Surrogate-model predictions

Within ML-r2SCAN+rVV10, the BaWO<sub>4</sub>(101)/Na(110) interface (remark: this method failed a lab check: a work of adhesion's change between two substrates) is found to have a work of separation of 0.5 J/m².
Na<sub>2</sub>HgO<sub>2</sub>(001) (I4/mmm) on Ar(100) (Fm-3m) was studied in ML-r2SCAN+rVV10, where its work of separation equals 0.1 J/m².
Within ML-r2SCAN+rVV10, Cu<sub>3</sub>NbS<sub>4</sub>(110) (P-43m) on CaZrO<sub>3</sub>(100) (Pnma) is found to have a work of separation of 1 J/m².
Within ML-r2SCAN+rVV10, Al(100) (Fm-3m) on Ni<sub>3</sub>S<sub>2</sub>(10-11) (R32) is found to have a work of separation of 2 J/m².
Within ML-r2SCAN+rVV10, AcH<sub>2</sub>(111) (Fm-3m) on Cu<sub>2</sub>S(100) (P4<sub>3</sub>2<sub>1</sub>2) (remark: this method failed a lab check: work of separation) is found to have a work of separation of 2 J/m².
Within ML-r2SCAN+rVV10, Ti<sub>6</sub>Ge<sub>5</sub>(010) (Ibam) on Pb(111) (Fm-3m) is found to have a work of separation of 1.6 J/m².
Within ML-r2SCAN+rVV10, Ru<sub>5</sub>Si<sub>3</sub>(110) (Pbam) on LaVO<sub>4</sub>(010) (P2<sub>1</sub>/c) (remark: this method failed a lab check: work of separation) is found to have a work of separation of 1 J/m².
the Y<sub>2</sub>Si<sub>2</sub>O<sub>7</sub>(111)/Li(110) interface was studied in ML-r2SCAN+rVV10 (remark: this method failed a lab check: a work of adhesion's change between two substrates), where its work of separation equals 1.3 J/m².
Within ML-r2SCAN+rVV10, MgAg(110) (Pm-3m) on ZrC(100) (Fm-3m) is found to have a work of separation of 1.6 J/m².
Within ML-r2SCAN+rVV10, YB<sub>12</sub>(110) (Fm-3m) on Pd<sub>3</sub>S(001) (Cmcm) is found to have a work of separation of 3.2 J/m².
Ti<sub>5</sub>Se<sub>4</sub>(100) (I4/m) on CaO(100) (Fm-3m) was studied in ML-r2SCAN+rVV10 (remark: this method failed a lab check: work of separation), where its work of separation equals 0.3 J/m².
I4/mcm Co2B(110) on Immm V3B4(001) was studied in ML-r2SCAN+rVV10, where its work of separation equals 5 J/m².
Within ML-r2SCAN+rVV10, BaPd(010) (Cmcm) on LuMg(111) (Pm-3m) is found to have a work of separation of 1.6 J/m².
Within ML-r2SCAN+rVV10, TiSi<sub>2</sub>(010) (Fddd) on RbHoSe<sub>2</sub>(0001) (R-3m) (remark: this method failed a lab check: work of separation) is found to have a work of separation of 0.3 J/m².
LaCuOS(001) (P4/nmm) on NaCl(100) (Fm-3m) was studied in ML-r2SCAN+rVV10, where its work of separation equals 0.8 J/m².
Al3Sc(111) on LiGaO2(100) (β-NaFeO2 structure) was studied in ML-r2SCAN+rVV10 (remark: this method failed a lab check: a work of adhesion's change between two substrates), where its work of separation equals 2.4 J/m².